Approximate values from a learned model for possibly hypothetical materials (not simulated directly)

ML-r2SCAN+rVV10 with HSE06 band edges predicts that interstitial H in VOF3 [P21/c] (remark: further charges may be stable) has an ε(+/0) − E$_{v}$ of 3.47 eV.

ML-HSE06 hybrid DFT gives a S$_{I}$ center in CoRaIO$_{6}$ [P312, No. 149] (remark: further charges may be stable) an ε(+/0) − E$_{v}$ of 0.76 eV.

ML-r2SCAN with HSE06 band edges predicts that Ca on Cd's site in CdBe2Se3 [Fdd2] (remark: further charges may be stable) has an ε(+/0) − E$_{v}$ of 0.05 eV.

ML-HSE06 hybrid DFT gives a v$_{O}$ center in Ba$_{4}$O$_{4}$Se$_{3}$ [Pm, No. 6] (remark: further charges may be stable) an ε(+/0) − E$_{v}$ of 0.41 eV.

ML-r2SCAN with HSE06 band edges gives a Nb$_{Zr}$ center in Ti$_{2}$ZrPb$_{3}$O$_{9}$ [Cm, No. 8] (remark: further charges may be stable) an ε(+/0) − E$_{v}$ of 2.97 eV.

ML-HSE06 hybrid DFT predicts that a F$_{O}$ center in NaNO [P2$_{1}$/c, No. 14] (remark: further charges may be stable) has an ε(+/0) − E$_{v}$ of 1.39 eV.

ML-r2SCAN+rVV10 with HSE06 band edges predicts that an I$_{Se}$ center in ScAgBaSe$_{3}$ [P2$_{1}$/m, No. 11] (remark: further charges may be stable) has an ε(+/0) − E$_{v}$ of 1.36 eV.

ML-HSE06 hybrid DFT predicts that an Ag$_{i}$ center in BiAg$_{3}$Sb$_{2}$S$_{6}$ [Pmn2$_{1}$, No. 31] (remark: further charges may be stable) has an ε(+/0) − E$_{v}$ of 1.51 eV.

ML-HSE06 hybrid DFT predicts that Te on Mg's site in Cd3MgTe4 [P-43m] (remark: further charges may be stable) has an ε(+/0) − E$_{v}$ of 0.64 eV.

ML-HSE06 hybrid DFT gives I on Se's site in TlCuThSe3 [Cmcm] (remark: further charges may be stable) an ε(+/0) − E$_{v}$ of 2.01 eV.

ML-HSE06 hybrid DFT gives Al on Zn's site in AgCuZnSiTe4 [I-4] (remark: further charges may be stable) an ε(+/0) − E$_{v}$ of 0.97 eV.

ML-HSE06 hybrid DFT predicts that In on Cd's site in Cd4TeSeS2 [I-42m] (remark: further charges may be stable) has an ε(+/0) − E$_{v}$ of 1.60 eV.

ML-r2SCAN with HSE06 band edges predicts that a Sb$_{Sn}$ center in Sn$_{2}$ZnO$_{5}$ [Cmcm, No. 63] (remark: further charges may be stable) has an ε(+/0) − E$_{v}$ of 2.73 eV.

ML-r2SCAN+rVV10 with HSE06 band edges gives a S$_{Zn}$ center in Zn$_{2}$TeS [P$\bar{4}$m2, No. 115] (remark: further charges may be stable) an ε(+/0) − E$_{v}$ of 0.12 eV.

ML-r2SCAN meta-GGA gives a F$_{Se}$ center in indium sesquiselenide (In$_{2}$Se$_{3}$) [R$\bar{3}$c, No. 167] (remark: further charges may be stable) an ε(+/0) − E$_{v}$ of 0.72 eV.

ML-HSE06 hybrid DFT gives a H$_{i}$ center in CdHgTe$_{2}$ [P$\bar{4}$m2, No. 115] (remark: further charges may be stable) an ε(+/0) − E$_{v}$ of 0.73 eV.